ML estimates (not simulated directly):

YHf3ZrV3C2N2 (No. 1) by ML-DFT (r2SCAN) → elastic constant (C13) 99 GPa